These calculated values have been blurred a little, so none is exact

Formula  Symmetry  System  Theory  Remark  Result
monoclinic ZrO2  P21/c  Ti on Zr's site next to interstitial F  approximate HSE06  the host may rearrange around Ti_Zr–F_i(0); Ti_Zr–F_i can rearrange into a lower defect  (0/1-) defect level above the top of the valence band 1.53 eV
ZnO  -  interstitial Ru (Ru$_\text{i}$) diffusion, q=+2  approximate r2SCAN  At the highest saddle the closed shell isn't the lowest electronic state; If the spin changes on the way, to 4 unpaired electrons, the barrier in r2SCAN in the smaller cell could be as low as 1.13 eV; If the spin changes on the way, to 2 unpaired electrons, the barrier in r2SCAN could be as low as 1.01 eV; If the spin changes on the way, to 2 unpaired electrons, the barrier in HSE06 could be as low as 1.35 eV  migration energy in the (0 0 1) plane 1.57 eV
3C-SiC  F$\bar{4}$3m  H$_\text{i}$-v$_\text{C}$  approximate HSE06  the atom fills the vacancy  pair binding energy for v$_\text{C}$[2+] + H$_\text{i}$[1+] -> (v$_\text{C}$–H$_\text{i}$)[3+] (energy cost of separating the pair) 0.96 eV
AlN  -  Y$_\text{Al}$-Be$_\text{Al}$  approximate HSE06  -  pair binding energy for neutral defects (energy cost of separating the pair) 0.18 eV
quartz (SiO$_2$)  P3$_2$21  B$_\text{Si}$-B$_\text{Si}$  approximate HSE06  -  pair binding energy for B$_\text{Si}$[1-] + B$_\text{Si}$[0] -> (B$_\text{Si}$–B$_\text{Si}$)[1-] (energy cost of separating the pair) 0.6 eV
c-In$_2$O$_3$  -  O$_\text{i}$-Ga$_\text{In}$  approximate HSE06  -  pair binding energy for Ga$_\text{In}$[0] + O$_\text{i}$[0] -> (Ga$_\text{In}$–O$_\text{i}$)[0] (energy cost of separating the pair) 0.49 eV
cubic CaF$_2$  -  Y$_\text{Ca}$-La$_\text{Ca}$  approximate HSE06  the host may rearrange around La_Ca–Y_Ca(-1); the host may rearrange around Y_Ca(-1)  pair binding energy for La$_\text{Ca}$[0] + Y$_\text{Ca}$[1-] -> (La$_\text{Ca}$–Y$_\text{Ca}$)[1-] (energy cost of separating the pair) 1.45 eV
molybdenite (MoS$_2$)  P6$_3$/mmc  H$_\text{i}$-F$_\text{S}$  approximate HSE06  -  (0/1-) defect level above the top of the valence band 1.3 eV